Neural-network predictions for real and hypothetical materials.

Task: estimate the ML-r2SCAN+rVV10 result for trigonal barium cadmium telluride Ba2CdTe3 (P-3m1) (at a temperature of 300 K).
Answer: lattice thermal conductivity (c) 0.83 W/(m K)

Q: What does ML-r2SCAN meta-GGA give for S3Pt (P63/mmc)?
A: The resistivity times mean free path along worst axis is 127 ×10⁻¹⁶ Ω m².

Task: estimate the ML-r2SCAN shifted to the HSE06 gap result for rhombohedral Na9Be3B10O21(BO3) (R3).
Answer: estimated onset above band gap 0.665 eV

Q: What does ML-r2SCAN meta-GGA give for SrZn2As2 (P-3m1)?
A: The electron mass (in the ab plane) is 0.135 m_e.